We used a machine-learned model to estimate what the named method would give for every value below; these are not calculations or measurements. Some random noise has been added.

Here the defect-pair binding energy (all species neutral, positive for attraction) for N on the O sublattice and a single Al interstitial in adjacent positions in the anatase TiO2 lattice is given by estimated HSE06 as about 3.4 eV.
Turning to a layer of Ir(111) on a substrate of rutile-type TiO2(101) with 13.0 H atoms per square nanometre sandwiched between them (remark: this method failed a lab check: a work of adhesion's change between two substrates), the estimated r2SCAN+rVV10 relaxed work of adhesion amounts to about 0.7 J/m².
Estimated relaxed separation energy per unit area for an overlayer of TiAl(101) on rock salt-type LiCl(110) with C at a dose of 1.3e15 cm^-2 at the buried interface (remark: this method failed a lab check: a work of adhesion's change between two substrates) (estimated r2SCAN+rVV10): 0.8 J/m2.
The estimated HSE06 functional places the defect binding energy (pair and separate parts all uncharged, positive means bound) for TiO2 (P42/mnm) with P substituting for O sitting right next to a single Hf atom replacing Ti at -0.63 eV.
When a single O interstitial at the Sc5Sn3/Si(001) interface (remark: an idealized interface) is treated with estimated r2SCAN, the segregation energy (minimum dopant energy over interface sites minus its energy within the semiconductor) is about -1.1 eV.
Evaluating the binding energy (cost of moving the two defects far apart, all species neutral) for the first-neighbour pair formed by Al at an interstitial site and the Cr-on-Si substitution in SiGe, ordered as zinc blende (the real alloy is random) with estimated HSE06 gives 2.54 eV.
As for the TiAl(101)-on-Hf-ended SrHfO3(101) (orthorhombic perovskite structure) interface carrying 6.0e14 N atoms per square centimetre (remark: this method failed a lab check: a work of adhesion's change between two substrates), the relaxed work of separation with estimated r2SCAN+rVV10 comes out at 1.83 J/m2.
Estimated r2SCAN+rVV10 relaxed separation work for the Pd(001)/rutile-type IrO2(110) interface after the addition of 10.0 atoms/nm² of Cl (remark: this method has passed no lab check, and failed one on pairs that react): 1.4 J/m².
Result for the Os/Si(111) interface with an extra Hf atom between lattice sites (remark: an idealized interface), estimated r2SCAN level, interfacial dopant segregation energy: -2.9 eV.
With exchange and correlation described by estimated HSE06, the pair binding strength (energy by which the neutral pair lies below its separate neutral constituents) for an extra Ag atom between lattice sites as a nearest neighbour of the Pd_i defect in AlAs (F-43m) is 0.5 eV.
In the case of the first-neighbour pair formed by an interstitial F atom and Cu on the Ti sublattice in anatase TiO2, the neutral-pair binding energy (positive when the pair is more stable than its separate neutral parts) from estimated HSE06 is 0.6 eV.
The estimated r2SCAN+rVV10 work of adhesion (energy per area to part the interface into relaxed surfaces, leaving the impurity where the energy is lower) for fluorite-type NiSi2(110) covered first with 6.1e14 atoms/cm² of Cl and then with Be(0001) (remark: this method has passed no lab check, and failed one on pairs that react) is 0.3 J/m².
For As occupying one Ce site with one Pd atom in an interstitial position as its nearest neighbour in CeO2 (Fm-3m), the estimated HSE06 pairing energy (isolated neutral defects minus neutral pair, positive if bound) is about 3.24 eV.
This section concerns a pair of adjacent defects in MoS2 (P63/mmc) comprising vanadium on the Mo sublattice and a vacancy left by a missing Mo atom, whose binding energy (cost of moving the two defects far apart, all species neutral) in estimated HSE06 is 0.4 eV.
At the estimated HSE06 level, the binding energy (drop in energy from two distant neutral defects to one neutral pair) for Ge containing one N atom in an interstitial position and a substitutional P atom as nearest neighbours is 1.50 eV.
The dopant segregation energy (best interface site relative to the semiconductor interior, negative if the interface is preferred) that estimated r2SCAN assigns to the Cr/Ge(001) interface with an extra Ni atom between lattice sites (remark: an idealized interface) is -2.9 eV.
For reference, the estimated r2SCAN bulk-to-interface transfer energy (dopant energy at the best interface site minus that in the semiconductor) for a single Na interstitial at the plane of contact between ScGa2 and SiGe(001) (remark: an idealized interface) is -0.9 eV.
Evaluating the defect-pair binding energy for a complex of Y occupying one Ge site and substitutional Mn at nearest-neighbour separation in Ge (Fd-3m) (remark: all defects neutral) with estimated HSE06 gives 1.53 eV.
